Machine-learning estimates, not calculations

## cassiterite (SnO2), phosphorus atom occupying an oxygen site next to an iron interstitial
surrogate HSE06 results
complex binding energy, P_O(+3) + Fe_i(+2) → P_O–Fe_i(+5): -0.93 eV

## monoclinic HfO2, La occupying one Hf site as a nearest neighbour of an extra N atom between lattice sites
ML-predicted HSE06 results
remark: shallow levels aren't counted
+2/+1 level relative to the VBM: 1.24 eV

## zinc-blende GaAs (F-43m), complex of substitutional niobium on the gallium sublattice and substitutional sulfur on the arsenic sublattice
ML-estimated HSE06 results
pair binding energy (Nb_Ga(0) + S_As(+1) → Nb_Ga–S_As(+1)): 0.39 eV

## tetragonal SrTiO3 (I4/mcm), complex of Si on the Ti sublattice and the Sn_Ti substitutional defect at nearest-neighbour separation
surrogate HSE06 results
binding energy (positive if they attract) (between neutral defects): -0.1 eV

## Cu2O, Fe interstitial carrying total charge +2, cuprite
estimated HSE06 results
migration barrier: 0.56 eV

## tetragonal SnO, one Li atom in an interstitial position in the first coordination shell of a single K atom replacing Sn
estimated HSE06 results
binding energy (positive if they attract) (between neutral defects): 0.98 eV

## Ge (Fd-3m), Si migration by the interstitial mechanism, diamond-cubic, charge 0
surrogate HSE06 results
migration barrier: 0.55 eV

## c-BAs, S-on-As substitution in the first coordination shell of the As-on-B substitution
ML-estimated HSE06 results
remark: shallow levels aren't counted
energy of the +1/-1 transition above the valence band top: 1.6 eV

## BN (F-43m), Co atom at an interstitial site in the 0 charge state, zinc-blende
estimated r2SCAN results
energy barrier for diffusion (excluding formation): 0.98 eV

## hafnon, HfSiO4, Ag on Si's site next to La on Si's site
ML-estimated HSE06 results
remark: shallow levels aren't counted
(-2/-3) level measured from the valence band maximum: 2.68 eV

## wurtzite GaN, extra Fe atom between lattice sites and the F-on-N substitution on neighbouring sites
estimated HSE06 results
complex binding energy, F_N(+2) + Fe_i(0) → F_N–Fe_i(+2): 0.46 eV

## GaP (F-43m), interstitial lutetium diffusion, zinc-blende, charge +3
ML-predicted r2SCAN results
kinetic barrier to long-range diffusion: 1.67 eV